Zr$_{2}$IrPd$_{3}$Si$_{4}$ (P$\bar{4}$m2) by ML-r2SCAN meta-GGA -> elastic constant (C66) 93.2 GPa
Ca$_{2}$Co$_{2}$GeC (Immm) by ML-r2SCAN meta-GGA -> elastic constant (C66) 44.2 GPa
W$_{2}$NiPt$_{3}$ (Cm) by ML-r2SCAN meta-GGA -> elastic constant (C66) 160.5 GPa
BaLu2Hf4S12 (P-1) by ML-r2SCAN+rVV10 -> elastic constant (C66) 30.5 GPa
Na$_{2}$Sr$_{4}$SbP$_{2}$O$_{4}$ (P$\bar{4}$m2) by ML-r2SCAN+rVV10 -> elastic constant (C66) 36.5 GPa
BaSr$_{2}$Ta$_{2}$NbO$_{9}$ (P4/mmm) by ML-r2SCAN meta-GGA -> elastic constant (C66) 80.4 GPa
Ca$_{2}$MgBeZnSb (P1) by ML-r2SCAN meta-GGA -> elastic constant (C66) 31.9 GPa
CaNi$_{2}$In$_{8}$ (Pbam) by ML-r2SCAN meta-GGA -> elastic constant (C66) 29.9 GPa